These calculated values have been blurred a little, so none is exact

[approximate HSE06] wurtzite GaN (P63mc), C on N's site next to Li on Ga's site (remark: C_N–Li_Ga can rearrange into a lower defect): association energy for C_N^{•} + Li_Ga^{×} ⇌ (C_N–Li_Ga)^{•} (positive if bound) = 3.2 eV
[approximate HSE06] 4H-silicon carbide, complex formed by Be replacing Si and F replacing C: association energy for Be_Si′′ + F_C^{•} ⇌ (Be_Si–F_C)′ (positive if bound) = 2.88 eV